Approximate values from a learned model (not first-principles results).

Calculations on In3B4 (P-3m1) with ML-GGA-PBEsol yield a shear modulus of 41.2 GPa.

Calculations on SnGeAs2 (I-42d) with ML-r²SCAN (remark: without LO-TO splitting) yield a highest zone-center phonon of 244 cm-1.